Machine-learning estimates, not calculations

{"formula": "gallium mononitride", "case": "complex formed by a Li interstitial defect and C replacing Ga", "xc": "ML-predicted hybrid DFT (HSE06)", "complex binding energy (C_Ga^• + Li_i^• + e⁻ ⇌ (C_Ga–Li_i)^•, positive = bound) [eV]": 0.66}
{"formula": "monoclinic hafnium dioxide", "case": "complex formed by N replacing O and Cu replacing Hf", "xc": "ML-hybrid DFT (HSE06)", "complex binding energy (Cu_Hf^× + N_O^•••• ⇌ (Cu_Hf–N_O)^••••, positive = bound) [eV]": 3.23}